Estimated by a model fitted to DFT

compound & theory & remark & work per unit area to separate the interface into two free surfaces [J/m²] \\
\hline
tetragonal ZnF2 (100) with a cubic HoTe (100) overlayer & estimated r2SCAN+rVV10 & this method failed a lab check: work of separation & 1.21 \\
Fm-3m Fe3Si(100) on I41/amd MoB(001) & estimated r2SCAN+rVV10 & - & 5.14 \\
cubic BaTe (100) with a monoclinic In2Ge2O7 (010) overlayer & estimated r2SCAN+rVV10 & - & 1.14 \\
cubic GeTe (100) with a rhombohedral CuGaO2 (01-12) overlayer & estimated r2SCAN+rVV10 & - & 0.56 \\
P63/mmc Re(0001) on P6/mmm SrPd5(0001) & estimated r2SCAN+rVV10 & - & 4.51 \\
tetragonal W5Si3 (100) with a cubic TiRu (100) overlayer & estimated r2SCAN+rVV10 & - & 3.7 \\
orthorhombic BiInO3 (110) with a tetragonal AgLaOS (001) overlayer & estimated r2SCAN+rVV10 & - & 0.82 \\
I4/m Ti5Te4(110) on Fm-3m SrF2(111) & estimated r2SCAN+rVV10 & this method failed a lab check: work of separation & 0.46 \\
I41/amd YSi2(001) on I4/mmm Gd2BiO2(001) & estimated r2SCAN+rVV10 & - & 2.34 \\
monoclinic SrGa4O7 (110) with a rhombohedral KNdS2 (0001) overlayer & estimated r2SCAN+rVV10 & - & 0.58 \\
I4/mcm CuAl2(211) on I4/mcm TiSb2(110) & estimated r2SCAN+rVV10 & - & 1.87 \\
chalcopyrite CaGeN2 (110) with an orthorhombic Ni2Ge (100) overlayer & estimated r2SCAN+rVV10 & this method failed a lab check: work of separation & 1.89 \\